These calculated values have been blurred a little, so none is exact.

Going by approximate HSE, the energy at the Ga site in bulk Al0.25Ga0.75As relative to the main interface site for Fe in place of Al or Ga at the interface of Al0.25Ga0.75As on GaAs(001) (1.56×10¹⁴ per cm²) should be about 0.06 eV.
Property: energy at the Al site in bulk In0.5Al0.5As relative to the main interface site; system: a substitutional Mg impurity (Al or In site) at the In0.5Al0.5As/InP(001) interface (2D concentration of 1.43×10¹⁴ atoms per cm²); approximate r²SCAN value: about 0.0 eV.
As for substitutional C on Ge or Si sites at the Si/Si0.75Ge0.25(001) heterointerface (2D concentration of 1.66×10¹⁴ atoms per cm²) (remark: the alloy is an ordered stand-in), the energy difference ΔE (substitutional site in the 2nd Si atomic plane minus main interfacial site) with approximate r²SCAN comes out at about 0.04 eV.
The energy change on moving the impurity from the main interface site to a substitutional site in the silicon interior for substitutional S on Ge or Si sites at the Si/Si0.75Ge0.25(001) heterointerface (2D concentration of 1.66×10¹⁴ atoms per cm²) (remark: the alloy is an ordered stand-in), according to approximate r²SCAN, is about 0.12 eV.
Next is Be replacing Ge or Si at the interface between Si0.5Ge0.5 and the Si(110) substrate (2D concentration of 1.19×10¹⁴ atoms per cm²) (remark: the alloy is an ordered stand-in), where approximate r²SCAN puts the total energy with the impurity replacing Si in the first atomic layer of Si0.5Ge0.5 minus that with it at the main interface site at about 0.17 eV.
Result for C replacing Ge or Si at the interface between Si0.5Ge0.5 and the Si(110) substrate (2D concentration of 1.19×10¹⁴ atoms per cm²) (remark: the alloy is an ordered stand-in), approximate r²SCAN level, energy difference ΔE (substitutional site in the 2nd Si atomic plane minus main interfacial site): 0.0 eV.
